ML estimates for materials that may not exist (not calculations):

ML-r2SCAN+rVV10 predicts that a neutral Ga vacancy in Ga4GeS7 (Pc) (under gallium-rich conditions) has a formation energy E_f of 3.53 eV.
ML-r2SCAN gives Pd7Ga (Pmmn) an estimated bandgap of 0.00 eV.
ML-HSE06 predicts that Ra2AlTaO6 (Fm-3m) has an optical dielectric constant of 4.21.
ML-HSE06 predicts that HfNBr (P4/nmm) has an optical dielectric constant of 5.04.
ML-r2SCAN+rVV10 with HSE06 band edges predicts that Pbcn AlTaO4(010) on R-3c GaF3(01-12) has a valence band offset (AlTaO4 relative to GaF3) of 3.36 eV.
ML-r2SCAN+rVV10 predicts that Rh(111) on top of Ti-terminated Ti2SnC(0001) (remark: this method failed a lab check) has a work of separation of 6.11 J/m².
ML-r2SCAN predicts that Th6NiC4 (Cmcm) has a ħω_p (r²SCAN) of 2.61 eV.
ML-r2SCAN+rVV10 with HSE06 band edges predicts that the BAs(111)B/YOF(0001) heterojunction has a valence band offset (BAs relative to YOF) of 2.29 eV.